Predictions of a model fitted to DFT:

V$_{2}$AlC(10$\bar{1}$0)/ZnF$_{2}$(101) contact by ML-r2SCAN+rVV10 with HSE06 band edges (remark: this method failed a lab check) → n-type barrier height 1.11 eV
2L-Ti$_{2}$PTe$_{2}$ by ML-r2SCAN+rVV10 (remark: this method failed a lab check) → reversible work of separation per unit interface area 0.371 J/m2